Rough figures, taken from calculations and perturbed at random

compound; space group; system; method; remark; result
SiC; P63mc; Zn migration by the interstitial mechanism, 4H, charge +2; approximate HSE06; -; barrier to migration along the (0 0 1) plane 1.1 eV
nickel disilicide; Fm-3m; diffusion of Ni-site Ru via Ni vacancies, fluorite-type; approximate r2SCAN; "The final single points moved r2SCAN's barrier by +0.33 eV, so it depends on the k-points, or on which electronic state a run finds; In r2SCAN the search met a form with two or more host atoms on other elements' sites, 2.3 eV under the path's top; The r2SCAN search in 96 sites also met a path whose top is at only about 3.0 eV"; three-dimensional migration energy 4.35 eV
aluminum arsenide; F-43m; diffusion of As-site Sb via As vacancies, zinc-blende, -1 charge state; approximate r2SCAN; -; three-dimensional migration energy 2.7 eV
Al2O3; C2/m; Hf migration by the interstitial mechanism, θ-phase, charge +2; approximate r2SCAN; r2SCAN's barrier changed by +0.30 eV from the smaller supercell to the larger, so it may not be converged in the cell's size; migration barrier height along [0 1 0] 2.83 eV
gallium nitride; P63mc; diffusion of N-site P via N vacancies, wurtzite, +1 charge state; approximate r2SCAN; -; three-dimensional migration energy 4.86 eV
tantalum; Im-3m; diffusion of Ta-site Mn via Ta vacancies, bcc; approximate r2SCAN; -; three-dimensional migration energy 1.12 eV
TiO2; I41/amd; Zn migration by the interstitial mechanism, anatase, charge +2; approximate r2SCAN; -; three-dimensional migration energy 0.37 eV
copper; Fm-3m; diffusion of Cu-site Ag via Cu vacancies, fcc; approximate r2SCAN; -; three-dimensional migration energy 0.97 eV
GeO2; P3121; In migration by the interstitial mechanism, α-quartz, charge +1; approximate HSE06; The lowest form's or the saddle's largest moves, in the smaller cell and then in HSE06, add up to over 0.8 Å, so HSE06's value is less sure; migration barrier height along [0 0 1] 0.17 eV
zinc telluride; F-43m; P interstitial migration, zinc-blende, +1 charge state; approximate r2SCAN; -; three-dimensional migration energy 0.64 eV
scandium oxide; Ia-3; H interstitial migration, bixbyite, +1 charge state; approximate HSE06; -; three-dimensional migration energy 0.78 eV
CaF2; Fm-3m; Ni migration by the interstitial mechanism, fluorite-type, charge +2, unpaired electrons: 2; approximate r2SCAN; -; three-dimensional migration energy 2.28 eV
silicon; Fd-3m; Zn interstitial migration, diamond-cubic, neutral; approximate r2SCAN; -; three-dimensional migration energy 0.82 eV
yttrium oxyfluoride; R-3m; Zn interstitial migration, rhombohedral, +2 charge state; approximate r2SCAN; -; barrier to migration along the (0 0 1) plane 2.75 eV
boron nitride; P63/mmc; Mn interstitial migration, hexagonal, neutral, unpaired electrons: 3; approximate HSE06; -; barrier to migration along the (0 0 1) plane 1.33 eV
GaSb; F-43m; Br migration by the interstitial mechanism, zinc-blende, charge +1; approximate HSE06; The final single points moved r2SCAN's barrier by -0.14 eV, so it depends on the k-points, or on which electronic state a run finds; three-dimensional migration energy 1.09 eV